Estimates from a network trained on simulations for materials that may not exist (not calculations).

ML-r2SCAN+rVV10 with HSE06 band edges run on NbAs(101)/SrMg2As2(0001), fit 2 (remark: this method failed a lab check) finished: E_c − E_F at the interface = 0.67 eV
ML-GW (G₀W₀@r2SCAN) run on CsMg(NO3)Cl2 [P31c] finished: predicted bandgap energy = 7.65 eV